Estimates for ideal, clean interfaces

| Crystal | Theory | Remark | Work of separation W_sep [J m⁻²] |
|---|---|---|---|
| SrIn₂O₄(001) covered by BaSiN₂(010) | ML-estimated r2SCAN+rVV10 | - | 0.78 |
| P-421c Pd4Se(110) on Fd-3m YPt2(100) | ML-estimated r2SCAN+rVV10 | - | 4.22 |
| Fd-3m YPt2(111) on R-3c Ni3C(10-14) | ML-estimated r2SCAN+rVV10 | - | 3.81 |
| Hf(0001)–N-terminated Ta₂N(11−21) interface | ML-estimated r2SCAN+rVV10 | this method has passed no lab check, and failed one on pairs that react | 4.47 |
| CoPt(100) covered by V₃S(110) | ML-estimated r2SCAN+rVV10 | - | 3.88 |
| I4/mcm Ta2B(001) on P-6m2 WN(10-10) | ML-estimated r2SCAN+rVV10 | - | 4.2 |
| KI(100) covered by cubic ZnS(100) | ML-estimated r2SCAN+rVV10 | - | 0.33 |
| LaOCl(001) covered by Ta₂C(01-11) | ML-estimated r2SCAN+rVV10 | this method failed a lab check: work of separation | 0.6 |
| AuSn(0001) covered by Al(100) | ML-estimated r2SCAN+rVV10 | - | 2.35 |
| Y₃Ge₅(001) covered by Ni₃Si(110) | ML-estimated r2SCAN+rVV10 | - | 3.64 |
| GaAs(111)B covered by RaF₂(111) | ML-estimated r2SCAN+rVV10 | - | 0.98 |
| Na(110)–HfC(001) interface | ML-estimated r2SCAN+rVV10 | this method has passed no lab check, and failed one on pairs that react | 1.07 |